amorphous Zn49Zr38Sb13 oxide | ML-r2SCAN with HSE06's shift (remark: a learned potential made the glass; this method failed a lab check) | estimated Tauc gap: 4.07 eV
amorphous 53.6SiO2·19B2O3·27.4CaO | ML-r2SCAN with HSE06's shift (remark: a learned potential made the glass; this method failed a lab check) | estimated Tauc gap: 6.94 eV
amorphous As9Sb6Se26S59 | ML-r2SCAN with HSE06's shift (remark: a learned potential made the glass; this method failed a lab check) | estimated Tauc gap: 1.80 eV
amorphous 48.1Ga2O3·51.9SnO2 | ML-r2SCAN with HSE06's shift (remark: a learned potential made the glass; this method failed a lab check) | estimated Tauc gap: 2.71 eV
amorphous B74Sc26 oxide | ML-r2SCAN with HSE06's shift (remark: a learned potential made the glass; this method failed a lab check) | estimated Tauc gap: 6.32 eV
amorphous Sr64Al29Ti7 oxide | ML-r2SCAN with HSE06's shift (remark: a learned potential made the glass; this method failed a lab check) | estimated Tauc gap: 4.61 eV
amorphous Si81Al19 oxynitride with 49% N | ML-r2SCAN with HSE06's shift (remark: a learned potential made the glass; this method failed a lab check) | estimated Tauc gap: 5.23 eV
amorphous Sb42Ni11Se47 | ML-r2SCAN with HSE06's shift (remark: a learned potential made the glass; this method failed a lab check) | estimated Tauc gap: 1.02 eV
amorphous 33.3Al2O3·45.3ZrO2·21.3HfO2 | ML-r2SCAN with HSE06's shift (remark: a learned potential made the glass; this method failed a lab check) | estimated Tauc gap: 5.44 eV
amorphous La90Si10 oxide | ML-r2SCAN with HSE06's shift (remark: a learned potential made the glass; this method failed a lab check) | estimated Tauc gap: 5.06 eV
amorphous Mo11Si8Se81 | ML-r2SCAN with HSE06's shift (remark: a learned potential made the glass; this method failed a lab check) | estimated Tauc gap: 1.51 eV
amorphous Al79Cu21 oxide | ML-r2SCAN with HSE06's shift (remark: a learned potential made the glass; this method failed a lab check) | estimated Tauc gap: 4.20 eV
amorphous 62SiO2·17Ta2O5·21.1ZnO | ML-r2SCAN with HSE06's shift (remark: a learned potential made the glass; this method failed a lab check) | estimated Tauc gap: 5.19 eV
amorphous Ag12Se63Nb25 | ML-r2SCAN with HSE06's shift (remark: a learned potential made the glass; this method failed a lab check) | estimated Tauc gap: 1.37 eV
amorphous 62ZnO·21WO3·17GeO2 | ML-r2SCAN with HSE06's shift (remark: a learned potential made the glass; this method failed a lab check) | estimated Tauc gap: 3.91 eV
amorphous Si80Al14B6 oxynitride with 46% N | ML-r2SCAN with HSE06's shift (remark: a learned potential made the glass; this method failed a lab check) | estimated Tauc gap: 5.23 eV
amorphous Si0.46Al0.36Hf0.18O0.317N1.002 | ML-r2SCAN with HSE06's shift (remark: a learned potential made the glass; this method failed a lab check) | estimated Tauc gap: 3.91 eV
amorphous Sc54Si46 oxide | ML-r2SCAN with HSE06's shift (remark: a learned potential made the glass; this method failed a lab check) | estimated Tauc gap: 5.90 eV
amorphous 88Ta2O5·12In2O3 | ML-r2SCAN with HSE06's shift (remark: a learned potential made the glass; this method failed a lab check) | estimated Tauc gap: 4.62 eV
amorphous Na37S63 | ML-r2SCAN with HSE06's shift (remark: a learned potential made the glass; this method failed a lab check) | estimated Tauc gap: 2.61 eV
amorphous Hf51Ti34Mo8Y7 oxide | ML-r2SCAN with HSE06's shift (remark: a learned potential made the glass; this method failed a lab check) | estimated Tauc gap: 4.07 eV
amorphous 41.6TeO2·32.4TiO2·15.6Ta2O5·10.4ZrO2 | ML-r2SCAN with HSE06's shift (remark: a learned potential made the glass; this method failed a lab check) | estimated Tauc gap: 3.90 eV
amorphous Ge26Ga9S65 | ML-r2SCAN with HSE06's shift (remark: a learned potential made the glass; this method failed a lab check) | estimated Tauc gap: 2.27 eV
amorphous Ge44Sb15S26Se15 | ML-r2SCAN with HSE06's shift (remark: a learned potential made the glass; this method failed a lab check) | estimated Tauc gap: 0.62 eV
amorphous 53.6HfO2·19Al2O3·27.4ZrO2 | ML-r2SCAN with HSE06's shift (remark: a learned potential made the glass; this method failed a lab check) | estimated Tauc gap: 5.42 eV
amorphous 54.7SiO2·16.3B2O3·29.1MgO | ML-r2SCAN with HSE06's shift (remark: a learned potential made the glass; this method failed a lab check) | estimated Tauc gap: 6.75 eV
amorphous Hf66Sr34 oxynitride with 24% N | ML-r2SCAN with HSE06's shift (remark: a learned potential made the glass; this method failed a lab check) | estimated Tauc gap: 3.81 eV
amorphous Si0.84Mg0.16O0.306N1.023 | ML-r2SCAN with HSE06's shift (remark: a learned potential made the glass; this method failed a lab check) | estimated Tauc gap: 4.78 eV
amorphous 52.9Al2O3·15.1Y2O3·31.9SiO2 | ML-r2SCAN with HSE06's shift (remark: a learned potential made the glass; this method failed a lab check) | estimated Tauc gap: 6.08 eV
amorphous Sn61Zr22Hf12In5 oxide | ML-r2SCAN with HSE06's shift (remark: a learned potential made the glass; this method failed a lab check) | estimated Tauc gap: 3.28 eV
amorphous La0.61Si0.3Hf0.09O0.975N0.48 | ML-r2SCAN with HSE06's shift (remark: a learned potential made the glass; this method failed a lab check) | estimated Tauc gap: 3.70 eV
amorphous Ge29As13Te30Se28 | ML-r2SCAN with HSE06's shift (remark: a learned potential made the glass; this method failed a lab check) | estimated Tauc gap: 0.85 eV